Estimated by a model fitted to DFT

ML-predicted r2SCAN+rVV10 gives Fm-3m Ir2P(111) on I-42d AgInTe2(001) (remark: this method failed a lab check: work of separation) an interfacial work of separation of 1.9 J/m². ML-predicted r2SCAN+rVV10 gives TiSi2(001) (Fddd) with a ZrTe2(0001) overlayer an interfacial work of separation of 0.8 J/m². ML-predicted r2SCAN+rVV10 gives Zr2Ni(110) with a ScB2(0001) overlayer an interfacial work of separation of 7.6 J/m². ML-predicted r2SCAN+rVV10 gives cubic ZrO2(110) with an YH2(110) overlayer (remark: this method failed a lab check: work of separation) an interfacial work of separation of 3 J/m². ML-predicted r2SCAN+rVV10 gives FeSe2(010) with a Nb5Te4(110) overlayer (remark: this method failed a lab check: work of separation) an interfacial work of separation of 0.6 J/m². ML-predicted r2SCAN+rVV10 predicts that Pnma NaMgF3(001) on Fm-3m CaF2(110) has an interfacial work of separation of 0.8 J/m². ML-predicted r2SCAN+rVV10 gives Pm-3m TbZn(110) on P6/mmm TiB2(10-12) an interfacial work of separation of 3.2 J/m². ML-predicted r2SCAN+rVV10 gives MgTiO3(01-12) with a Pd4S(100) overlayer (remark: this method failed a lab check: work of separation) an interfacial work of separation of 1.5 J/m². ML-predicted r2SCAN+rVV10 predicts that Pm-3m HoRh(110) on P42/mnm TaO2(100) has an interfacial work of separation of 2 J/m². ML-predicted r2SCAN+rVV10 predicts that CsCl(110) with a Mo2C(010) overlayer (remark: this method failed a lab check: work of separation) has an interfacial work of separation of 0.8 J/m². ML-predicted r2SCAN+rVV10 predicts that NdHg(111) with a CuAu3(100) overlayer has an interfacial work of separation of 2.5 J/m². ML-predicted r2SCAN+rVV10 predicts that R-3m KLaO2(0001) on R-3 BiI3(0001) has an interfacial work of separation of 0.3 J/m². ML-predicted r2SCAN+rVV10 gives BaZnOS(010) with a Cr3C2(001) overlayer (remark: this method failed a lab check: work of separation) an interfacial work of separation of 1.3 J/m². ML-predicted r2SCAN+rVV10 predicts that SrBr2(110) with a Sr2NI(0001) overlayer has an interfacial work of separation of 0.5 J/m². ML-predicted r2SCAN+rVV10 predicts that Rb2S3(010) with a LaZn(110) overlayer (remark: this method failed a lab check: work of separation) has an interfacial work of separation of 2.5 J/m². ML-predicted r2SCAN+rVV10 predicts that LuS(100) with an YbIn(110) overlayer has an interfacial work of separation of 1.3 J/m². ML-predicted r2SCAN+rVV10 gives Au(100) with a LuMg(110) overlayer an interfacial work of separation of 3.7 J/m². ML-predicted r2SCAN+rVV10 gives P63/m Si3N4(10-10) on I-42m Zr3GeO8(101) an interfacial work of separation of 2.6 J/m². ML-predicted r2SCAN+rVV10 gives K2Te(110) with a Fe(110) overlayer (remark: this method failed a lab check: work of separation) an interfacial work of separation of 0.9 J/m². ML-predicted r2SCAN+rVV10 predicts that AlN(10-10) with a MgSiN2(010) overlayer has an interfacial work of separation of 2 J/m². ML-predicted r2SCAN+rVV10 gives Na2Te(111) with a CsCuO(010) overlayer an interfacial work of separation of 0.4 J/m². ML-predicted r2SCAN+rVV10 predicts that Os(0001) with a ZrSiS(001) overlayer has an interfacial work of separation of 2 J/m². ML-predicted r2SCAN+rVV10 predicts that BaMg2As2(0001) with a Li(110) overlayer (remark: this method failed a lab check: work of separation) has an interfacial work of separation of 1 J/m². ML-predicted r2SCAN+rVV10 predicts that ScB2(0001) with a NbB2(0001) overlayer has an interfacial work of separation of 8.2 J/m².